Surrogate-model predictions

P21/c Pd7Se2(001) on P21/m ZrTe3(001) by ML-predicted r²SCAN+rVV10 → work of separation 1.3 J/m²